Estimated by a model fitted to DFT

We ran surrogate HSE06 on a complex of a substitutional Al impurity at the Hf site and a Ni interstitial defect (Al_Hf–Ni_i) in monoclinic hafnium(IV) oxide (P21/c) (remark: shallow levels aren't counted) and found that its transition level above valence band (+2/+1) is 1.54 eV.